Learned estimates of DFT results for possibly hypothetical materials

ML-HSE06 + spin-orbit coupling run on ZnTe0.5625Se0.4375/Zn0.5Hg0.5Se interface on a (110) InP substrate finished: predicted second layer's gap = 0.86 eV
ML-HSE06 + spin-orbit coupling run on In0.9375Ga0.0625As/GaAs0.0625Sb0.9375 on In0.375Al0.625As(001) finished: predicted second layer's gap = 0.64 eV